Estimated by a model fitted to DFT

| compound | functional | remark | result |
|---|---|---|---|
| LaMg₃(100) (Fm-3m)/Ir₃Si₄(100) (Pnma) stack | ML-predicted r²SCAN+rVV10 | - | work per unit area to separate the interface into two free surfaces 2.88 J m-2 |
| Ru(10-11) (P6₃/mmc)/Mo₅Si₃(100) (I4/mcm) stack | ML-predicted r²SCAN+rVV10 | - | work per unit area to separate the interface into two free surfaces 5.2 J m-2 |
| YTaO₄(001) (P2/c)/Cs₂PbCl₆(100) (Fm-3m) stack | ML-predicted r²SCAN+rVV10 | - | work per unit area to separate the interface into two free surfaces 0.37 J m-2 |
| Fm-3m Pt(110) on Imma BaAg2(011) | ML-predicted r²SCAN+rVV10 | - | work per unit area to separate the interface into two free surfaces 2.71 J m-2 |
| Pm-3m LuMg(100) on P63/mmc Co(10-10) | ML-predicted r²SCAN+rVV10 | - | work per unit area to separate the interface into two free surfaces 3.6 J m-2 |
| Pnma PdSi(101) on Fm-3m Al(100) | ML-predicted r²SCAN+rVV10 | - | work per unit area to separate the interface into two free surfaces 2.41 J m-2 |
| Fe₂B(001) (I4/mcm)/CsCuO(100) (Cmcm) stack | ML-predicted r²SCAN+rVV10 | this method failed a lab check: work of separation | work per unit area to separate the interface into two free surfaces 1.01 J m-2 |
| Sr₄P₂O(110) (I4/mmm)/MgGeN₂(100) (Pna2₁) stack | ML-predicted r²SCAN+rVV10 | - | work per unit area to separate the interface into two free surfaces 0.93 J m-2 |
| NbGa₃(101) (I4/mmm)/Hf₃AlN(001) (Cmcm) stack | ML-predicted r²SCAN+rVV10 | - | work per unit area to separate the interface into two free surfaces 3.16 J m-2 |
| Hf₅Ge₃(10-11) (P6₃/mcm)/HoRh(110) (Pm-3m) stack | ML-predicted r²SCAN+rVV10 | - | work per unit area to separate the interface into two free surfaces 3.07 J m-2 |
| Pnma CuSbS2(001) on P63mc AlN(0001)B | ML-predicted r²SCAN+rVV10 | - | work per unit area to separate the interface into two free surfaces 1.56 J m-2 |
| GeTe(110) (Fm-3m)/Ba₂PdF₆(100) (Cmce) stack | ML-predicted r²SCAN+rVV10 | - | work per unit area to separate the interface into two free surfaces 0.31 J m-2 |
| Ti₃SiC₂(0001) (P6₃/mmc)/LaRh₂(110) (Fd-3m) stack | ML-predicted r²SCAN+rVV10 | - | work per unit area to separate the interface into two free surfaces 4.78 J m-2 |
| TiAl₃(101) (I4/mmm)/SrAg₅(11-21) (P6/mmm) stack | ML-predicted r²SCAN+rVV10 | - | work per unit area to separate the interface into two free surfaces 2.24 J m-2 |
| V₃Si(110) (Pm-3n)/PdCoO₂(0001) (R-3m) stack | ML-predicted r²SCAN+rVV10 | - | work per unit area to separate the interface into two free surfaces 5.64 J m-2 |
| P42/mnm CrO2(110) on Im-3m Mo(100) | ML-predicted r²SCAN+rVV10 | - | work per unit area to separate the interface into two free surfaces 3.29 J m-2 |
| GdTaO₄(001) (P2/c)/NdGaO₃(100) (Pnma) stack | ML-predicted r²SCAN+rVV10 | - | work per unit area to separate the interface into two free surfaces 2.12 J m-2 |
| ScAl₃(110) (Pm-3m)/CsS(011) (Immm) stack | ML-predicted r²SCAN+rVV10 | this method failed a lab check: work of separation | work per unit area to separate the interface into two free surfaces 0.93 J m-2 |
| InBO₃(10-11) (R-3c)/C(110) (Fd-3m) stack | ML-predicted r²SCAN+rVV10 | - | work per unit area to separate the interface into two free surfaces 1.42 J m-2 |
| Pm-3m SrTl(100) on R-3 NaBiO3(0001) | ML-predicted r²SCAN+rVV10 | this method failed a lab check: work of separation | work per unit area to separate the interface into two free surfaces 3.99 J m-2 |
| Pt3Sn(111) on MgB-ended MgB2(10−14) (aluminium diboride structure) | ML-predicted r²SCAN+rVV10 | this method has passed no lab check, and failed one on pairs that react | reversible work per unit area to separate the interface into two free surfaces 2.94 J m-2 |
| Ti₂InN(0001) (P6₃/mmc)/BiOCl(001) (P4/nmm) stack | ML-predicted r²SCAN+rVV10 | this method failed a lab check: work of separation | work per unit area to separate the interface into two free surfaces 1.88 J m-2 |
| Rh(100) (Fm-3m)/SrO₂(001) (I4/mmm) stack | ML-predicted r²SCAN+rVV10 | this method failed a lab check: work of separation | work per unit area to separate the interface into two free surfaces 2.38 J m-2 |
| Mo(110) on GaN(11−20) (wurtzite structure) | ML-predicted r²SCAN+rVV10 | this method failed its lab check | reversible work per unit area to separate the interface into two free surfaces 2.97 J m-2 |